Output of a DFT surrogate for materials that may not exist (not first-principles results).

Compound, Space group, Case, Theory, Remark, Result
orthorhombic LiC (011)/cubic KBr (100), -, -, ML-r2SCAN+rVV10 with HSE06 band edges, -, Ev(LiC) - Ev(KBr) 0.53 eV
Pt₂Sn₃/c-BN (001) Schottky junction, -, -, ML-r2SCAN meta-GGA, -, specific interfacial energy 4.79 J m-2
monoclinic RbSeO₂F, "P2₁/m, no. 11", -, ML-r2SCAN meta-GGA, -, static εr 5.90
MgCd3S4, Pm, at 300 K, ML-r2SCAN meta-GGA, -, isotopically pure lattice thermal conductivity 7.0 W/m-K
cubic ZrN (100)/orthorhombic AlInN₂ (100) [wurtzite (11-20)] interface, -, -, ML-r2SCAN+rVV10 with HSE06 band edges, this method failed a lab check, electron injection barrier 0.42 eV
Ba2CuNbO6, I4/m, -, ML-r2SCAN and HSE06, -, static εr 38.7
Mg2Zn2In3Sn10, R-3m, -, ML-r2SCAN meta-GGA, -, room-temperature resistivity 42.7 uOhm cm
"tetragonal SnO₂ (110)/tetragonal Sr₂TiO₄ (001), fit 2", -, -, ML-r2SCAN+rVV10, this method failed a lab check, work per unit area to separate the interface into two free surfaces 0.91 J m-2
SiO₂ (001) [P4₁2₁2]/tetragonal La₂O₂Te (103), -, -, ML-r2SCAN+rVV10, this method failed a lab check, work per unit area to separate the interface into two free surfaces 1.95 J m-2
monoclinic Co₂VSi₄, "C2/m, no. 12", -, ML-HSE06 hybrid DFT, -, predicted band gap Eg 0.00 eV
(1 0 1)-oriented tetragonal SrO₂GaSi surface, "P4₂/mmc, no. 131", -, ML-r2SCAN meta-GGA, -, workfunction 3.04 eV
hexagonal Ba₂Si₂B₇P₁₀, "P6₃, no. 173", -, ML-HSE06 hybrid DFT, -, predicted band gap Eg 0.06 eV
amorphous Hf₀.₈₂Pb₀.₁₈O₁.₈₂, -, -, ML-r2SCAN+rVV10, a learned potential made the glass, density (d) 9.22 g/cm³
(1 1 2)-oriented orthorhombic Ca₄AgAuN surface, "Cmcm, no. 63", -, an ML model of the study of adsorption in HSE06+D4 (starting from r2SCAN's structures), -, E_ads(S) from HSE06+D4 -2.84 eV
Ba2SiO4, P21/m, at 300 K, ML-r2SCAN meta-GGA, -, isotopically pure lattice thermal conductivity 1.31 W/m-K
amorphous Zr₀.₄₂Hf₀.₃₃Si₀.₂₅O₂, -, -, ML-r2SCAN with HSE06's shift, a learned potential made the glass; this method failed a lab check, predicted optical band gap (Tauc) 5.40 eV
rhombohedral KPrTe₂ (101̄4)/cubic Ge (110), -, -, ML-r2SCAN+rVV10, this method failed a lab check, work per unit area to separate the interface into two free surfaces 0.63 J m-2
orthorhombic Ti₂Mn₅Cd₂SbO₁₈, "Pmn2₁, no. 31", -, ML-r2SCAN+U, -, predicted band gap Eg 1.37 eV
Ti with Ni in solid solution (700 K), -, -, ML-r2SCAN meta-GGA, -, grain boundary segregation free energy -0.63 eV
orthorhombic Y₁₆RhAs₃₁, "Fmm2, no. 42", -, ML-r2SCAN meta-GGA, -, predicted band gap Eg 0.00 eV
cubic Ir, "Fm3̄m, no. 225", "Ir diffusion via vacancies, path: the easiest", ML-r2SCAN on a learned potential's paths, -, diffusion energy barrier 2.64 eV
tetragonal C₂H₇N₁₁, "I4₁cd, no. 110", -, ML-r2SCAN meta-GGA, -, mean linear CTE at 300 K 25.3 ppm/°C
tetragonal LiRuPdSb, "P4/nmm, no. 129", -, ML-r2SCAN meta-GGA, -, plasma frequency ωp 3.88 eV
Ca4Ti5Zr4O22, C2/m, (111) surface, ML-r2SCAN meta-GGA, -, γ_surf 1.04 J m-2